Machine-learning estimates, not calculations

wurtzite ZnO (space group P63mc), Li_i interstitial beside substitutional Ca on the Zn sublattice / surrogate HSE06 / binding energy (positive if they attract) (between neutral defects) 0.06 eV
monoclinic ZrO2, S occupying one O site adjacent to Cl substituting for O / ML-predicted HSE06 / energy gain upon Cl_O(+1) + S_O(+4) → Cl_O–S_O(+5) 0.09 eV